Estimates, from a fitted model

For each compound: ML-estimated band gap [eV]; ML-estimated Young's modulus E [GPa]
BaNi2SnTe4 (space group P31) 0.27, 49.1
CaSi2HfO7 7.06, 185
BiSeCl 1.52, 32.3
LiIn(GeO3)2 4.51, 130
AlCd0.9Hg0.1BiTe 0.67, 45.9
Li2Be4B4O11 8.02, 141
Na2AgN (space group No. 20) 1.08, 48.1
Na2Li2Ga2Ge3Se11 2.49, 34.5
B0.94C0.06SBr 3.37, 16.5
Al2N0.6O2.4 6.41, 366
HgO0.94Al0.06 2.28, 43.2
Fe3Co2Se4 0.71, 83
Cs2In3RbSe6 2.58, 24.7
Sn0.67Ca0.33Se 0.96, 64
Co0.98Ni0.02Sb2 0.18, 164
Cu1.92Ge0.1782Se4Si0.85Sn0.0018Zn0.98 1.95, 76
O0.98N0.02 3.42, 12.8
Sb4ZnSe8 1.05, 37.9
YbCrAg2S4 1.22, 68
CdF1.9H0.1 6.36, 77
K1.4Na0.6CuH12Se2O14 (space group No. 14) 3.28, 32.0
Cs3Bi0.91Sb1.09F9 4.38, 27.6
Cu11P6O26 2.77, 107
La0.71Y0.29H3 2.11, 108
K2ZnSi3Te8 1.68, 24.6
Bi1.99In0.01Te3 0.19, 46.9
Rb2SeI6 1.27, 15.0
K0.2Rb0.8Cl 8.06, 20.7
ScLuO3 5.90, 235
RbScSrTe3 1.76, 39.0
Sn0.97Au0.03O2 3.81, 251
Sb2Te1.1Se1.9 0.38, 45.6